Output of a DFT surrogate for possibly hypothetical materials (not first-principles results).

At the ML-r2SCAN+rVV10 level, Pm-3m PdCu3(100) on P-31m Ta2N(10-10) (remark: this method failed a lab check) shows a W_sep of 3.6 J/m2.
At the ML-r2SCAN+rVV10 level, a ZrN(100)/InGa₃N₄(010) [wurtzite (11-20)] stack (remark: this method failed a lab check) shows a W_sep of 2.1 J/m2.
At the ML-r2SCAN+rVV10 level, a TaNi₃(001)/MgTe(112̄0) stack (remark: this method failed a lab check) shows a W_sep of 1.6 J/m2.
At the ML-r2SCAN+rVV10 level, a NbB(001)/monoclinic Al₂O₃(100) stack (remark: this method failed a lab check) shows a W_sep of 1.2 J/m2.
According to ML-r2SCAN+rVV10, Fm-3m HfN(100) on Fm-3m HfO2(110), fit 2 (remark: this method failed a lab check) has a W_sep of 2.0 J/m2.
At the ML-r2SCAN+rVV10 level, an ErSb(100)/Na₂O(110) stack (remark: this method failed a lab check) shows a W_sep of 1.1 J/m2.
According to ML-r2SCAN+rVV10, Fm-3m NiSi2(111) on Pbcn W2C(010) (remark: this method failed a lab check) has a W_sep of 3.9 J/m2.
According to ML-r2SCAN+rVV10, P4/mmm MnIr(110) on P4mm BaTiO3(100) (remark: this method failed a lab check) has a W_sep of 2.4 J/m2.
At the ML-r2SCAN+rVV10 level, a KZnF₃(100)/BaSnO₃(110) stack, lattice match 3 (remark: this method failed a lab check) shows a W_sep of 1.5 J/m2.
At the ML-r2SCAN+rVV10 level, Pna21 BeSiN2(010) on P-3m1 PtS2(0001) (remark: this method failed a lab check) shows a W_sep of 0.4 J/m2.
According to ML-r2SCAN+rVV10, an Ag₃AsS₃(112̄0)/CaMnF₄(010) [Cmc2₁] stack (remark: this method failed a lab check) has a W_sep of 0.5 J/m2.
At the ML-r2SCAN+rVV10 level, a rhombohedral Al₂O₃(011̄2)/Pd₂Ge(112̄1) stack (remark: this method failed a lab check) shows a W_sep of 1.2 J/m2.
At the ML-r2SCAN+rVV10 level, a ScAs(100)/α-W(110) stack (remark: this method failed a lab check) shows a W_sep of 2.9 J/m2.
According to ML-r2SCAN+rVV10, P42/mnm V8N(100) on P63/m Si3N4(10-10) (remark: this method failed a lab check) has a W_sep of 4.1 J/m2.
According to ML-r2SCAN+rVV10, Pn-3m SiC2N4(110) on I4/mmm Sr3Ti2O7(001) (remark: this method failed a lab check) has a W_sep of 0.3 J/m2.
According to ML-r2SCAN+rVV10, a PdAs₂(100)/GdSb(100) stack (remark: this method failed a lab check) has a W_sep of 1.1 J/m2.